Machine-learning estimates, not calculations

Compound  Method  Remark  Result
R-3m CuGaO2(01-12) on R-3m KDyS2(10-14)  surrogate r2SCAN+rVV10  -  interface separation energy 0.75 J m-2
fcc Al (111)/tetragonal Ta₂B (101) stack  surrogate r2SCAN+rVV10  -  interface separation energy 3.85 J m-2
cubic LaH₂ (111)/rhombohedral NaLuS₂ (0001) stack  surrogate r2SCAN+rVV10  this method failed a lab check: work of separation  interface separation energy 0.54 J m-2
P4/nmm LaCuOS(001) on Fd-3m MgAl2O4(100)  surrogate r2SCAN+rVV10  -  interface separation energy 1.38 J m-2
cubic FeCo (110)/zinc-blende AlSb (100) stack  surrogate r2SCAN+rVV10  this method failed a lab check: work of separation  interface separation energy 2.14 J m-2
fcc Al (110)/cubic LaPb₃ (100) stack  surrogate r2SCAN+rVV10  -  interface separation energy 1.5 J m-2
orthorhombic ScSi (001)/hexagonal Ti₅Si₃ (0001) stack  surrogate r2SCAN+rVV10  -  interface separation energy 2.99 J m-2
NiAl(110) on Zr-ended CaZrO3(010) (orthorhombic perovskite structure)  surrogate r2SCAN+rVV10  this method failed a lab check: a work of adhesion's change between two substrates  work of interfacial separation per unit area 1.27 J m-2